crystal	space group	case	theory	remark	result
amorphous Sb4Ge6Se90	-	-	ML-r2SCAN+rVV10	a learned potential made the glass	formation energy 0.02 eV/atom
As3Cd2PSn2	C2, #5	(001) slab	ML-r2SCAN+rVV10	-	ionization energy 4.87 eV